lithium(110) deposited on scandium disilicate (111) (thortveitite type) was studied in ML-r2SCAN+rVV10 (remark: this method failed a lab check), where its metal–substrate work of adhesion Wa (not exceeding 2σ_metal) equals 1.0 J m⁻².

Within ML-DFT-r2SCAN, RhPd2Pt (space group P63/mmc) is found to have a dip position in the reflection spectrum of 460 nm.